Within ML-r2SCAN+rVV10, Pt (111)/La$_2$SiO$_5$ (−101) (remark: this method failed a lab check) is found to have a work of separation of 1.14 J/m². Within ML-r2SCAN+rVV10 with HSE06 band edges, Cd (0001)/Zr-terminated SrZrO$_3$ (010) is found to have an electron barrier of 1.80 eV. monolayer TiS3 on Hf(0001) was studied in ML-r2SCAN+rVV10, where its unrelaxed work of separation equals 6.54 J/m². Within ML-r2SCAN+rVV10, a (010)-oriented SrCaBi$_4$ surface (space group Pm) is found to have a surface energy of 0.60 J/m2. a (101)-oriented Ti$_2$Al surface (space group P4$_2$/mnm) was studied in ML-DFT-PBEsol, where its work function equals 4.04 eV. Within ML-DFT (r2SCAN), a (0001)-oriented TiMo$_2$Si$_6$ surface (space group P6$_2$22) is found to have an adsorption energy of H by r2SCAN of -0.32 eV. CaSi$_3$AgSICl$_8$ (space group Cm) was studied in ML-r2SCAN+rVV10, where its mean electron effective mass equals 1.21 m_e. Within ML-r2SCAN+rVV10, AgMg (110)/corundum-structured Al$_2$O$_3$ (01−12) (remark: this method failed a lab check) is found to have a work of separation of 1.25 J/m². a (210)-oriented Ta$_5$Re$_2$Os$_8$Al$_5$ surface (space group I4/m) was studied in ML-DFT (r2SCAN), where its surface energy equals 3.29 J/m2. Within ML-hybrid DFT (HSE06), SrNiHf2N4 (space group #63) is found to have a predicted band gap of 0.21 eV. Within ML-DFT-PBEsol, Au$_2$Bi$_3$ (space group P6$_3$/mmc) is found to have a phonon-limited resistivity at 300 K of 32.0 μΩ cm. Within ML-RPBE, the KTi3Mo10S26(10-10) surface (space group #174) is found to have an adsorption energy of O by RPBE of -0.57 eV. a (111)-oriented Sc$_2$In$_4$Si$_3$Ni$_6$ surface (space group P2$_1$/m) was studied in ML-DFT (r2SCAN), where its surface energy equals 1.37 J/m2. In substituting for Sn in SnCr$_2$O$_8$ (space group P-31c) was studied in ML-r2SCAN+rVV10 with HSE06 band edges (remark: further charges may be stable), where its transition level above valence band (+1/0) equals 0.68 eV. Within ML-hybrid DFT (HSE06), HfTh$_3$Bi$_8$O$_{24}$ (space group P6$_3$) is found to have a predicted band gap of 0.16 eV. a (101)-oriented LaMnNiP$_2$ surface (space group I-4m2) was studied in ML-RPBE, where its adsorption energy of CO by RPBE equals -1.03 eV.